Surrogate-model predictions

crystal	space group	system	method	result
quartz (SiO2)	P3221	boron replacing a silicon atom next to a copper interstitial	ML-estimated HSE06	pair binding energy for a Fermi level at the valence band's top 0.88 eV
Ge-I	-	Te atom occupying a Ge site next to an extra, interstitial F atom	ML-predicted HSE06	binding energy for E_F pinned at the conduction band's bottom 0.79 eV